ML-r2SCAN predicts that CdIrTeO6 (P-31c) has a vibrational Helmholtz energy A_vib at 50 K of 68 meV per atom.
ML-r2SCAN predicts that SrTa2As2O9 (R-3m) has a vibrational Helmholtz energy A_vib at 50 K of 64 meV per atom.
ML-r2SCAN gives EuB4O7 (europium(II) tetraborate) (Pmn21, orthorhombic) a vibrational Helmholtz energy A_vib at 50 K of 120 meV per atom.
ML-r2SCAN gives SrPt (P63/mmc) a vibrational Helmholtz energy A_vib at 50 K of 16 meV per atom.
ML-r²SCAN+rVV10 gives KNaThSe3 (potassium sodium thorium selenide) (Cmcm, orthorhombic) a vibrational Helmholtz energy A_vib at 50 K of 22 meV per atom.
ML-r²SCAN+U gives CaMnSnO4 (calcium manganese tin oxide) (Imma, orthorhombic) a vibrational Helmholtz energy A_vib at 50 K of 60 meV per atom.
ML-r²SCAN+U gives PdCaCr2O6 (palladium calcium chromium oxide) (R3, rhombohedral) a vibrational Helmholtz energy A_vib at 50 K of 70 meV per atom.
ML-r²SCAN+U predicts that Ni2TeAu2O8 (I4/mmm, tetragonal) has a vibrational Helmholtz energy A_vib at 50 K of 67 meV per atom.
ML-r²SCAN+rVV10 gives HgBr2 (mercury(II) bromide) (Pnma, orthorhombic) a vibrational Helmholtz energy A_vib at 50 K of 12 meV per atom.
ML-r²SCAN+U gives Ca4Te2O9 (C2/c) a vibrational Helmholtz energy A_vib at 50 K of 60 meV per atom.
ML-r2SCAN gives Ba3Se2O9 (R-3c, rhombohedral) a vibrational Helmholtz energy A_vib at 50 K of 62 meV per atom.
ML-r2SCAN predicts that KRbY2As8O24 (P4) has a vibrational Helmholtz energy A_vib at 50 K of 76 meV per atom.
ML-r2SCAN gives Li6O(PO4)Br (F-43m) a vibrational Helmholtz energy A_vib at 50 K of 78 meV per atom.
ML-r2SCAN predicts that VFeB3 (vanadium iron boride) (Cmcm, orthorhombic) has a vibrational Helmholtz energy A_vib at 50 K of 91 meV per atom.
ML-r²SCAN+U predicts that Ba2Co2BrF7 (P21/m, monoclinic) has a vibrational Helmholtz energy A_vib at 50 K of 38 meV per atom.
ML-r²SCAN+rVV10 gives LiNaTe (lithium sodium telluride) (P4/nmm, tetragonal) a vibrational Helmholtz energy A_vib at 50 K of 31 meV per atom.
ML-r²SCAN+rVV10 gives Th3P4-type La3Te4 a vibrational Helmholtz energy A_vib at 50 K of 16 meV per atom.
ML-r2SCAN predicts that BaCa2(CO3)2F2 (Cmcm, orthorhombic) has a vibrational Helmholtz energy A_vib at 50 K of 87 meV per atom.
ML-r2SCAN predicts that AgGaZrS4 (silver gallium zirconium sulfide) (Imma, orthorhombic) has a vibrational Helmholtz energy A_vib at 50 K of 35 meV per atom.
ML-r²SCAN+U gives Bi2ZnFeO6 (bismuth zinc iron oxide) (R3, rhombohedral) a vibrational Helmholtz energy A_vib at 50 K of 51 meV per atom.
ML-r2SCAN predicts that InP3IrWO12 (I4/mmm, tetragonal) has a vibrational Helmholtz energy A_vib at 50 K of 89 meV per atom.
ML-r²SCAN+rVV10 predicts that NbSe2Br2 (C2/c, monoclinic) has a vibrational Helmholtz energy A_vib at 50 K of 28 meV per atom.
ML-r2SCAN gives CaCSbO5 (Pbca, orthorhombic) a vibrational Helmholtz energy A_vib at 50 K of 87 meV per atom.
ML-r2SCAN predicts that Cu2SiGeSe4S (P-1) has a vibrational Helmholtz energy A_vib at 50 K of 33 meV per atom.